Surrogate-model predictions

Crystal, Theory, Remark, Work of separation [J m-2]
Pnma YScO3(110) on Fm-3m Li2O(111), ML-r2SCAN+rVV10, -, 0.85
Pd(001) on ReB2(10−10) (rhenium diboride structure), ML-r2SCAN+rVV10, "this method has passed no lab check, and failed one on pairs that react", 4.78
C2/m NbTe2(20-1) on R-3m YOF(0001), ML-r2SCAN+rVV10, this method failed a lab check: work of separation, 0.38
Fm-3m Cu(110) on Cmcm CaAg(010), ML-r2SCAN+rVV10, -, 2.11
TaRu (111) (P4/mmm) deposited on RuAl2 (111) (Fddd), ML-r2SCAN+rVV10, this method failed a lab check: work of separation, 4.15
Fm-3m LaSb(100) on Fm-3m Ir(110), ML-r2SCAN+rVV10, -, 3.03
Ag (111) deposited on SrO (110) (rock salt structure), ML-r2SCAN+rVV10, this method failed a lab check: a work of adhesion's change between two substrates, 1.02
Fm-3m NbC(100) on Pmn21 TaIrTe4(001), ML-r2SCAN+rVV10, -, 0.73
TbMg (100) (Pm-3m) deposited on YSi2 (10-10) (P6/mmm), ML-r2SCAN+rVV10, -, 2.68
Rh (111) deposited on TiB (210) (FeB structure), ML-r2SCAN+rVV10, "this method has passed no lab check, and failed one on pairs that react", 5.39
Cmcm ZrSi(010) on Pca21 ZrO2(100), ML-r2SCAN+rVV10, this method failed a lab check: work of separation, 1.65
Pd4S (100) (P-421c) deposited on LaAlO3 (01-12) (R-3c), ML-r2SCAN+rVV10, this method failed a lab check: work of separation, 1.84
Cu2GeTe3 (101) (Imm2) deposited on PbSe (111) (Fm-3m), ML-r2SCAN+rVV10, this method failed a lab check: work of separation, 0.44
Cu6Sn5 (110) (C2/c) deposited on CaCN2 (11-20) (R-3m), ML-r2SCAN+rVV10, this method failed a lab check: work of separation, 0.79
RbO (011) (Immm) deposited on ZnSnF6 (01-12) (R-3), ML-r2SCAN+rVV10, -, 0.61
TmMg (100) (Pm-3m) deposited on LaGa2 (0001) (P6/mmm), ML-r2SCAN+rVV10, -, 2.84
Fd-3m LuRh2(100) on Fd-3m HfMo2(110), ML-r2SCAN+rVV10, -, 4.78
Ni3Si (100) (Pm-3m) deposited on Zr3GeO8 (001) (I-42m), ML-r2SCAN+rVV10, this method failed a lab check: work of separation, 1.97
TaP (001) (I41md) deposited on LiGa (100) (Fd-3m), ML-r2SCAN+rVV10, -, 3.21
P-3m1 BaMg2P2(0001) on R-3m RbDyO2(10-14), ML-r2SCAN+rVV10, -, 0.96
Rh (100) (Fm-3m) deposited on FePt (001) (P4/mmm), ML-r2SCAN+rVV10, -, 6.43
P4/nmm AcOCl(001) on P42/mnm GeO2(100), ML-r2SCAN+rVV10, -, 0.91
V3S (100) (I-42m) deposited on Mo (100) (Im-3m), ML-r2SCAN+rVV10, -, 4.85
ZnS (10-10) (P63mc) [4H polytype] deposited on Ag2ZnSiS4 (010) (Pc), ML-r2SCAN+rVV10, -, 0.58